Al4Au8Y (I4/mmm, tetragonal) was studied in ML-r2SCAN, where its absorptive part ε2 of the interband dielectric function averaged from 800 to 2500 nm equals 52.0.